Rough figures, taken from calculations and perturbed at random.

For reference, the approximate HSE metastable transition level ε(3-/4-) measured down from the CBM for Ge on Si's site next to Ge on Si's site in beta-Si3N4 (P63/m) (remark: Ge_Si–Ge_Si(-4) has rearranged away from the named sites; Ge_Si–Ge_Si(-4) may not be converged; some electrons of Ge_Si–Ge_Si(-4) may be the host's own) is about 0.9 eV.
Applied to the B–F complex (B_{Si}–Fᵢ) in 4H-SiC (remark: B_Si–F_i can rearrange into a lower defect), approximate HSE gives the metastable transition level ε(0/-) measured down from the CBM as 0.51 eV.
For a zinc divacancy (V_{Zn}–V_{Zn}) in ZnTe (F-43m) (remark: the host may rearrange around v_Zn–v_Zn(0); v_Zn–v_Zn can rearrange into a lower defect), the metastable transition level ε(0/-) measured down from the CBM expected from approximate HSE is about 1.9 eV.
For Si on Sc's site next to interstitial H in cubic Sc2O3 (Ia-3), approximate HSE gives the metastable transition level ε(2+/+) measured down from the CBM as about 0.49 eV.
The predicted metastable transition level ε(2-/3-) measured down from the CBM for the F–O complex (F_{O}–Oᵢ) in hexagonal La₂O₃ (P-3m1) (remark: the host may rearrange around F_O–O_i(-3)), using approximate HSE, is 0.75 eV.
The metastable transition level ε(0/-) measured down from the CBM that approximate HSE assigns to an O monovacancy in hexagonal La₂O₃ (P-3m1) (remark: a level of v_O(-1) may be missing) is about -0.06 eV.
At the approximate HSE level, the metastable transition level ε(0/-) measured down from the CBM for a hafnium–oxygen divacancy (V_{Hf}–V_{O}) in m-HfO₂ (remark: the host may rearrange around v_Hf–v_O(0)) is about 4.12 eV.
Approximate HSE puts the metastable transition level ε(0/-) measured down from the CBM for the W–vacancy complex (W_{Hf}–V_{O}) in ordered Hf₀.₅Zr₀.₅O₂ (Pc, ordered alloy) at about 0.8 eV.
For a system consisting of the Si–Si complex (Si_{Hf}–Si_{Hf}) in ordered Hf₀.₅Zr₀.₅O₂ (Pc, ordered alloy) (remark: some electrons of Si_Hf–Si_Hf(-2) may be the host's own), the approximate HSE metastable transition level ε(-/2-) measured down from the CBM is about 1.41 eV.
In the approximate HSE description of the Ba–Sr complex (Ba_{Hf}–Sr_{Hf}) in monoclinic HfO₂ (P2₁/c), the metastable transition level ε(2-/3-) measured down from the CBM is about 3.5 eV.
At the approximate HSE level, the metastable transition level ε(2+/+) measured down from the CBM for interstitial N next to interstitial N in monoclinic HfO2 (P21/c) is 2.91 eV.
In this work, the metastable transition level ε(0/-) measured down from the CBM for the Ga–Zr complex (Ga_{Al}–Zr_{Al}) in alpha-Al₂O₃ (R-3c) at the approximate HSE level is 1.98 eV.
The metastable transition level ε(2+/+) measured down from the CBM for the S–H complex (S_{As}–Hᵢ) in zinc-blende GaAs, according to approximate HSE, is about 0.8 eV.
When S on O's site next to Y on Hf's site in monoclinic HfO2 (P21/c) (remark: a level of S_O–Y_Hf may be missing) is treated with approximate HSE, the metastable transition level ε(3+/2+) measured down from the CBM is about 3.38 eV.
